# Output of a DFT surrogate (not simulated directly)

| Crystal | Theory | Valence offset (film less substrate) [eV] |
|---|---|---|
| SiO$_2$ (101) (P4$_1$2$_1$2)/cubic CoAl$_2$O$_4$ (110) heterojunction | ML-r²SCAN+rVV10 with HSE06 band edges | -2.31 |